Estimated by a model fitted to DFT

P63/mmc NbSe2(0001) on Pnma Ir2Si(001) by surrogate r²SCAN+rVV10 -> work of separation (WoS) 1.3 J/m2
LaMg3(111)/Ca2V2O7(100) interface by surrogate r²SCAN+rVV10 (remark: this method failed a lab check: work of separation) -> work of separation (WoS) 1.7 J/m2
NaNO3(10-14)/KF(100) interface by surrogate r²SCAN+rVV10 -> work of separation (WoS) 0.2 J/m2
Zn(0001)/Os(0001) interface by surrogate r²SCAN+rVV10 -> work of separation (WoS) 3.2 J/m2
Sr2NI(11-20)/SbI3(10-11) interface by surrogate r²SCAN+rVV10 -> work of separation (WoS) 0.7 J/m2
Ag2GeO3(010)/trigonal La2O3(0001) interface by surrogate r²SCAN+rVV10 -> work of separation (WoS) 1.3 J/m2
Cmcm NiB(010) on Fm-3m Ir2P(110) by surrogate r²SCAN+rVV10 -> work of separation (WoS) 3.4 J/m2
ScPd3(110)/ZnGa2O4(100) interface by surrogate r²SCAN+rVV10 (remark: this method failed a lab check: work of separation) -> work of separation (WoS) 3 J/m2